Estimated by a model fitted to DFT

Calculations on a nearest-neighbor pair of an As interstitial and the Ga vacancy in zinc-blende GaAs [F-43m] with ML-predicted HSE06 (remark: shallow levels aren't counted) yield a (0/-1) level measured from the valence band maximum of 0.6 eV.